Estimates, from a fitted model

Columns: ML-estimated forbidden gap [eV]; ML-estimated H_V [HV]; ML-estimated highest Γ-point phonon frequency [cm^-1]; ML-estimated formation energy [eV/atom]
Ga₄Hg₁₁As₄Cl₁₆ [C2/m]: 2.69 93 364 -0.82
ScAgSnSe₄: 0.86 192 262 -0.89
MnClF: 7.25 133 399 -2.28
MgFe₄CuO₈ [Fd3̄m]: 1.69 899 690 -1.78
La₂P₃N₇ [C2/c]: 4.08 1208 1213 -1.24
EuZn1.4Mg0.6Sb2: 0.49 286 217 -0.68
AgTl₂PS₄: 2.37 98 548 -0.39
CsS₃YZn [Cmcm]: 3.34 238 352 -1.80
CsPbI₁.₈₈Br₁.₁₂: 2.04 45.2 127 -1.20
CaCu2B2O6: 2.62 701 1395 -2.17
ZrSnSe₄: 0.94 168 263 -0.96
Cs₃EuGd₂S₆: 2.28 191 298 -2.02
Mg₂.₄Cd₀.₆Sb₂ [P4₂/nmc]: 0.67 103 236 -0.42
BeSnAs₂: 1.20 608 548 -0.19
Y0.9La0.1SeO3F: 4.90 397 828 -2.64
InAs₀.₇₅Sb₀.₂₅: 0.20 340 216 -0.24
CuFe₀.₉₇Ca₀.₀₃O₂: 1.31 542 679 -1.35
Be0.3Zn0.7Fe2O4: 2.01 958 748 -1.85
BH₅O₆Br₂: 4.68 126 3022 -0.80
MgRbBS₃: 3.67 192 901 -1.24
Y₁.₉₈Eu₀.₀₂O₂S: 4.74 670 475 -3.69
PrGa0.95Al0.05O3: 4.61 980 696 -3.10
Bi₁.₃₂Sb₀.₆₈YO₄Cl: 2.20 336 578 -2.20
Rb₂Al₂GeS₆: 3.39 223 526 -1.27